According to ML-DFT-r2SCAN, amorphous Ti92Sr8 oxide (remark: a learned potential made the glass) has a total dielectric constant (electronic + ionic) of 30.2.